Estimates for ideal, clean interfaces

ML-estimated r2SCAN+rVV10 predicts that VB(001) deposited on NdMg2(111) has a work per unit area to separate the interface into two free surfaces of 3.12 J m⁻².
ML-estimated r2SCAN+rVV10 gives P-31m Ta2N(11-2-1) on P-3m1 PdTe2(0001) a work per unit area to separate the interface into two free surfaces of 2.16 J m⁻².
ML-estimated r2SCAN+rVV10 gives Pm-3m NiAl(110) on I-43d Cu15Si4(110) a work per unit area to separate the interface into two free surfaces of 2.9 J m⁻².
ML-estimated r2SCAN+rVV10 predicts that the α-cristobalite-type SiO2(101)–Al(111) interface (remark: this method failed a lab check: a work of adhesion's change between two substrates) has a reversible work per unit area to separate the interface into two free surfaces of 0.26 J m⁻².
ML-estimated r2SCAN+rVV10 predicts that YB12(110) deposited on MgB2(10-11) has a work per unit area to separate the interface into two free surfaces of 3.21 J m⁻².
ML-estimated r2SCAN+rVV10 predicts that V3B2(100) deposited on Sr2TiO4(110) (remark: this method failed a lab check: work of separation) has a work per unit area to separate the interface into two free surfaces of 2.12 J m⁻².
ML-estimated r2SCAN+rVV10 gives CuAu3(110) deposited on rhombohedral BaTiO3(11-20) (remark: this method failed a lab check: work of separation) a work per unit area to separate the interface into two free surfaces of 1.33 J m⁻².
ML-estimated r2SCAN+rVV10 gives Zn(0001) deposited on Os(10-10) a work per unit area to separate the interface into two free surfaces of 3.77 J m⁻².
ML-estimated r2SCAN+rVV10 predicts that TbZn(100) deposited on monoclinic BiVO4(010) (remark: this method failed a lab check: work of separation) has a work per unit area to separate the interface into two free surfaces of 3.6 J m⁻².
ML-estimated r2SCAN+rVV10 gives the ThO2(111)–Be(0001) interface (remark: this method failed a lab check: a work of adhesion's change between two substrates) a reversible work per unit area to separate the interface into two free surfaces of 1.04 J m⁻².
ML-estimated r2SCAN+rVV10 predicts that Ir2Si(001) deposited on HfMo2(100) has a work per unit area to separate the interface into two free surfaces of 5.51 J m⁻².
ML-estimated r2SCAN+rVV10 gives SiTe2(10-10) deposited on Ti3B4(001) a work per unit area to separate the interface into two free surfaces of 2.4 J m⁻².
ML-estimated r2SCAN+rVV10 predicts that I41/amd GdVO4(100) on Fm-3m HfO2(111) has a work per unit area to separate the interface into two free surfaces of 1.25 J m⁻².
ML-estimated r2SCAN+rVV10 gives TiRu(111) deposited on hexagonal ZnS(0001)A (remark: this method failed a lab check: work of separation) a work per unit area to separate the interface into two free surfaces of 2.24 J m⁻².
ML-estimated r2SCAN+rVV10 predicts that Si(100) deposited on Si3Ge(110) [diamond structure (100)] has a work per unit area to separate the interface into two free surfaces of 1.93 J m⁻².
ML-estimated r2SCAN+rVV10 gives RuAl(100) deposited on WC(10-11) a work per unit area to separate the interface into two free surfaces of 5.84 J m⁻².
ML-estimated r2SCAN+rVV10 gives Sm(0001) deposited on 1T'-MoTe2(001) a work per unit area to separate the interface into two free surfaces of 1.96 J m⁻².
ML-estimated r2SCAN+rVV10 predicts that the Ti5Si3(10−10)–Na(110) interface (remark: this method has passed no lab check, and failed one on pairs that react) has a reversible work per unit area to separate the interface into two free surfaces of 1.25 J m⁻².
ML-estimated r2SCAN+rVV10 predicts that Ba(110) on Sr-ended SrHfO3(101) (orthorhombic perovskite structure) (remark: this method failed a lab check: a work of adhesion's change between two substrates) has a reversible work per unit area to separate the interface into two free surfaces of 0.87 J m⁻².
ML-estimated r2SCAN+rVV10 predicts that Pt2Si3(0001) deposited on CdAs2(100) (remark: this method failed a lab check: work of separation) has a work per unit area to separate the interface into two free surfaces of 1.05 J m⁻².
ML-estimated r2SCAN+rVV10 gives P63/mcm Sc5Si3(0001) on F-43m ZnS(111)B (remark: this method failed a lab check: work of separation) a work per unit area to separate the interface into two free surfaces of 2.27 J m⁻².
ML-estimated r2SCAN+rVV10 predicts that Ca2PI(0001) deposited on LiBr(110) has a work per unit area to separate the interface into two free surfaces of 0.17 J m⁻².
ML-estimated r2SCAN+rVV10 gives Fm-3m Yb(111) on I4/mcm Nb5Si3(110) a work per unit area to separate the interface into two free surfaces of 2.42 J m⁻².
ML-estimated r2SCAN+rVV10 gives TiSi2(001) (Cmcm) deposited on Ac(111) a work per unit area to separate the interface into two free surfaces of 2.29 J m⁻².